A fitted model's guesses for known or invented materials

Compound & Space group & System & Theory & Remark & Result \\
\hline
Sc4Ge4SbTe3 & I4mm, #107 & - & ML-r²SCAN & - & estimated band gap 0.00 eV \\
AgLiNa2Te2 & Ibam, #72 & Mg substituting for Na, in the growth that favours it most & ML-r²SCAN with HSE06 band edges & further charges may be stable & formation energy with Fermi level in mid gap 0.95 eV \\
Cr2MgO4(1 0 0) surface & Pnma, #62 & from the bulk band edges & ML-r²SCAN+U & - & ionization energy 4.78 eV \\
cubic barium telluride (100)/rhombohedral Bi2Te2S(0001) & - & - & ML-r²SCAN+rVV10 with HSE06 band edges & - & valence offset (film less substrate) 0.55 eV \\